Sr0.5Pb0.5SnO3/Ba0.5Ca0.5TiO3 on SrHf0.5Ti0.5O3(001) by an ML model of a dielectric-dependent hybrid with spin–orbit coupling (remark: this method failed a lab check) → conduction band offset of the second layer with respect to the first layer -0.31 eV
tetragonal ordered Mg0.25Cd0.75Te [I-42m, tetragonal] by ML-HSE06 hybrid DFT → clamped-ion dielectric permittivity ε(∞) 6.43
triclinic cerium ultraphosphate (CeP5O14) [P1, triclinic], (1-10) surface, from the bulk band edges by ML-r2SCAN+U → ionization energy 7.02 eV
monoclinic Sr2ZnSbP [P21/m, monoclinic], vacancy on the P sublattice (VP) by ML-HSE06 hybrid DFT (remark: further charges may be stable) → acceptor level (0/-) above Ev 1.06 eV
a-B-Si-O-N (cation ratio B:Si = 54:46, N/(N+O) = 0.38) by ML-r2SCAN with HSE06's shift (remark: a learned potential made the glass; this method failed a lab check) → predicted Tauc gap 5.20 eV
a-Si-La-O-N (cation ratio Si:La = 72:28, N/(N+O) = 0.2) by ML-r2SCAN meta-GGA (remark: a learned potential made the glass) → predicted Eg (with band tails) 3.54 eV
Nb(110) deposited on zircon-structured YPO4(100) by ML-r2SCAN+rVV10 with HSE06 band edges → Ec − EF at the interface 3.07 eV
hexagonal LuPaCu2Ni2 (10-12) surface [P63/mmc, hexagonal] by ML-RPBE → CO adsorption energy using the revised PBE functional of Hammer, Hansen and Nørskov -1.55 eV
HfTaRe [P4/nmm], Hf and Re on each other's sites, charge: 0 by ML-r2SCAN meta-GGA → antisite pair formation energy (nearby sites) 2.27 eV
Ni(001) deposited on FeB-structured TiB(101) by ML-r2SCAN+rVV10 (remark: this method failed a lab check) → interfacial work of separation 4.67 J m⁻²
triclinic VZn3CoPd2 [P1, triclinic] by ML-r2SCAN+rVV10 → shear elastic modulus 55 GPa
monoclinic C14H18O4 [P21, monoclinic] by ML-G0W0 with spin-orbit coupling → predicted band gap 6.30 eV
Ac2Ge2O7 [P212121], (001) surface, from the bulk band edges by ML-r2SCAN meta-GGA → ionization energy 6.00 eV
amorphous silicon-carbon (39 at.% Si and 61 at.% C, 3.457 g/cm3) by ML-r2SCAN+rVV10 (remark: a learned potential made the glass) → elastic modulus 425 GPa
monoclinic gallium sesquioxide (Ga2O3) [C2/m, monoclinic], Cl substituting for O (ClO) by ML-r2SCAN with HSE06 band edges (remark: further charges may be stable) → acceptor level (0/-) above Ev 4.26 eV
KCrGeO4 [Imma] by ML-r2SCAN+U+rVV10 → K0 142 GPa